## Sc2RuPt in Fm-3m
ML-r²SCAN results
bulk modulus: 161 GPa

## Sc6RhPd5 in Cmmm
ML-r²SCAN results
bulk modulus: 126 GPa

## Sm10Hf13N24 in P-3m1
ML-r²SCAN results
bulk modulus: 209 GPa

## FeMnS3 in P-1
ML-r²SCAN results
bulk modulus: 48.1 GPa

## GdNi4Au in F-43m
ML-r²SCAN results
bulk modulus: 158 GPa

## TiNb2CrB6Mo2 in R3m
ML-r²SCAN results
bulk modulus: 267 GPa

## ordered LaCuTeSe0.25S0.75 in P4mm
ML-r²SCAN results
bulk modulus: 62 GPa

## CaHg in Pm-3m
ML-r2SCAN+rVV10 results
bulk modulus: 43.9 GPa

## La8CuAg2 in C2/m
ML-r²SCAN results
bulk modulus: 33.7 GPa

## Zr2CdB3 in R-3m
ML-r²SCAN results
bulk modulus: 153 GPa

## Mg3Cd2HgS6 in C2221
ML-r²SCAN results
bulk modulus: 59 GPa

## Ca8Mg4Ga5Au21 in P-4m2
ML-r²SCAN results
bulk modulus: 80 GPa